# Predictions of a model fitted to DFT for known or invented materials (not calculations)

We ran ML-r2SCAN+rVV10 on Ag1 Bi1 Cs2 F6 (Fm-3m) and found that its F<sub>vib</sub> including zero-point energy at 1000 K is -484 meV/atom. When CsTiCl3 (C2/c) is calculated with ML-r2SCAN+U+rVV10, the F<sub>vib</sub> including zero-point energy at 1000 K is -452 meV/atom.